HgP2Sr2 [Ibam], phosphorus vacancy by ML-DD-RSH-CAM (remark: further charges may be stable) => (+1/0) level relative to the valence band maximum 1.05 eV
SrAl2O4 [P21], Si on Al's site by ML-HSE06 (remark: further charges may be stable) => (+1/0) level relative to the valence band maximum 5.87 eV
As2Ca6CsNaSi2 [P2/m], arsenic vacancy by ML-DD-RSH-CAM (remark: further charges may be stable) => (+1/0) level relative to the valence band maximum 1.30 eV
F3Rh [R-3c], chlorine dopant on a fluorine site by ML-HSE06 (remark: further charges may be stable) => (+1/0) level relative to the valence band maximum 0.05 eV
Bi2O5Sr2 [P21/m], nitrogen dopant on an oxygen site by ML-r2SCAN with HSE06 band edges (remark: further charges may be stable) => (+1/0) level relative to the valence band maximum 0.79 eV
AgCd2S4Tl [I-42m], fluorine dopant on a sulfur site by ML-HSE06 (remark: further charges may be stable) => (+1/0) level relative to the valence band maximum 1.21 eV
In2Te4Zn [I-42m], aluminum dopant on a zinc site by ML-HSE06 (remark: further charges may be stable) => (+1/0) level relative to the valence band maximum 1.50 eV
Pt3Se8Ta2 [Pbam], arsenic dopant on a selenium site by ML-r2SCAN with HSE06 band edges (remark: further charges may be stable) => (+1/0) level relative to the valence band maximum 0.13 eV
Se4TeZn5 [Immm], selenium vacancy by ML-HSE06 (remark: further charges may be stable) => (+1/0) level relative to the valence band maximum 0.73 eV
Cu2MgS2Se2Si [Fmm2], boron dopant on a silicon site by ML-HSE06 (remark: further charges may be stable) => (+1/0) level relative to the valence band maximum 0.06 eV
RbNa2YSi6O15 [Imma], Na on Rb's site by ML-r2SCAN with HSE06 band edges (remark: further charges may be stable) => (+1/0) level relative to the valence band maximum 1.17 eV
Ba2C2F3O6Y [Pbcn], chlorine dopant on a fluorine site by ML-r2SCAN with HSE06 band edges (remark: further charges may be stable) => (+1/0) level relative to the valence band maximum 1.16 eV